Machine-learning estimates, not calculations

Within ML-predicted r2SCAN+rVV10, a TaB2 (0001) [P6/mmm]/HfSi (110) [Pnma] junction is found to have a work of separation of 4 J/m².
a Co2MnAl (110) [Fm-3m]/MoO3 (100) [Pnma] junction was studied in ML-predicted r2SCAN+rVV10 (remark: this method failed a lab check: work of separation), where its work of separation equals 1.9 J/m².
a Mg2NF (100) [I4_1/amd]/PbTiO3 (100) [P4mm] junction was studied in ML-predicted r2SCAN+rVV10, where its work of separation equals 1.7 J/m².
the Os (0001)/AlN (11−20) (wurtzite type) interface was studied in ML-predicted r2SCAN+rVV10 (remark: this method failed its lab check), where its work of separation equals 2.3 J/m².
Pm-3m ScPd3(100) on P-3m1 NiTe2(0001) was studied in ML-predicted r2SCAN+rVV10, where its work of separation equals 2.1 J/m².
Pnma HfSi(001) on Pm-3m FeNi3(110) was studied in ML-predicted r2SCAN+rVV10, where its work of separation equals 3.5 J/m².
Within ML-predicted r2SCAN+rVV10, a CoB (210) [Pnma]/Na2S (111) [Fm-3m] junction (remark: this method failed a lab check: work of separation) is found to have a work of separation of 0.7 J/m².
Within ML-predicted r2SCAN+rVV10, a Ti2AlC (0001) [P6_3/mmc]/Cs2O (0001) [R-3m] junction (remark: this method failed a lab check: work of separation) is found to have a work of separation of 0.5 J/m².
Within ML-predicted r2SCAN+rVV10, a MoP (0001) [P-6m2]/YSe (100) [Fm-3m] junction is found to have a work of separation of 2.6 J/m².
Within ML-predicted r2SCAN+rVV10, a SrMoO4 (001) [I4_1/a]/Cu2ZnSnS4 (100) [I-4] junction is found to have a work of separation of 0.4 J/m².
Within ML-predicted r2SCAN+rVV10, a Rb2S (111) [Fm-3m]/GeO2 (10-10) [P3_121] junction is found to have a work of separation of 0.8 J/m².
a BaCu2O2 (112) [I4_1/amd]/InS (010) [Pnnm] junction was studied in ML-predicted r2SCAN+rVV10, where its work of separation equals 1 J/m².